Surrogate-model predictions for known or invented materials (not first-principles results):

ML-r²SCAN+rVV10 and r²SCAN predicts that CsTmGeS4 (P2_12_12_1) has an effective d33 along the optimum direction of 0.4 pC/N.